Surrogate-model predictions

crystal & method & remark & W$_{sep}$ [J/m2] \\
\hline
rhombohedral Bi (01$\bar{1}$2)/tetragonal Fe$_2$B (211) interface & ML-estimated r²SCAN+rVV10 & - & 2.1 \\
cubic YZn (100)/orthorhombic Ta$_5$B$_6$ (010) interface & ML-estimated r²SCAN+rVV10 & - & 3.9 \\
hexagonal C (0001)/orthorhombic PdGe (111) interface & ML-estimated r²SCAN+rVV10 & - & 0.6 \\
fcc Au (110)/orthorhombic BaH$_2$ (001) interface & ML-estimated r²SCAN+rVV10 & this method failed a lab check: work of separation & 1.4 \\
Pm-3m Po(100) on Pm-3m Cu3Au(110) & ML-estimated r²SCAN+rVV10 & - & 1.5 \\
tetragonal SnO$_2$ (110)/rock-salt KH (110) interface & ML-estimated r²SCAN+rVV10 & - & 1.5 \\
tetragonal Nb$_5$Ge$_3$ (110)/orthorhombic NiGe (001) interface & ML-estimated r²SCAN+rVV10 & - & 3.2 \\
hexagonal C (0001)/hexagonal CdSe (10$\bar{1}$0) interface & ML-estimated r²SCAN+rVV10 & this method failed a lab check: work of separation & 0.2 \\
orthorhombic CaAg (010)/hexagonal Mg (10$\bar{1}$0) interface & ML-estimated r²SCAN+rVV10 & - & 1.2 \\
SnSe (010) [Cmcm]/cubic GaSb (110) interface & ML-estimated r²SCAN+rVV10 & - & 0.3 \\
P-3m1 Cs2PtC2(10-10) on Fd-3m ZnCr2O4(111) & ML-estimated r²SCAN+rVV10 & - & 0.8 \\
rhombohedral Zr$_3$O (0001)/cubic ZrIr$_3$ (100) interface & ML-estimated r²SCAN+rVV10 & - & 6.4 \\